Surrogate-model predictions

| compound | case | method | result |
|---|---|---|---|
| w-AlN | Mn on the Al site complexed with Li on the Al site | ML-HSE06 hybrid DFT | complex binding energy (energy released on pairing) for (Li_Al-Mn_Al)× from Li_Al′ + Mn_Al• 1.38 eV |
| wurtzite GaN | Y on the Ga site complexed with Te on the N site | ML-predicted HSE06 hybrid DFT | complex binding energy (energy released on pairing) for (Te_N-Y_Ga)• from Te_N• + Y_Ga× -0.02 eV |